Estimates, from a fitted model

At room temperature, Zn₈Co₅ has an ML-estimated formation enthalpy of -0.12 eV/atom.
Update: LaFeAsO₀.₉F₀.₁ ML-estimated Debye characteristic temperature is 280 K.
Co₂Fe₂GdO₇ is associated with an ML-estimated highest phonon frequency of 699 wavenumbers.
In Fe₂Ga₄O₉ the ML-estimated band-gap energy is 2.36 electronvolts at room temperature.
A: Al0.23In0.77P has an ML-estimated fundamental gap of 1.81 eV.
ML-estimated formation enthalpy (Tm₂Rb₂BeH₁₀): -0.41 eV per atom
For the model, Cd₀.₉₈Fe₀.₀₂O gets an ML-estimated static dielectric constant of 19.
Cu0.95Co0.05Rh2S4 (Fd-3m): ML-estimated a lattice parameter = 10.46 ångströms
Assume the ML-estimated highest phonon frequency of Er₂SrFe₂O₇ is 680 cm-1.
Keep in mind that the ML-estimated fundamental gap of NiBr₁.₄Cl₀.₆ is 2.71 eV.
RT ML-estimated band gap of AgCd₂AlSe₄: 2.11 eV
In addition, the ML-estimated heat of formation of Cd₂RuO₄ is -1.3 eV/atom.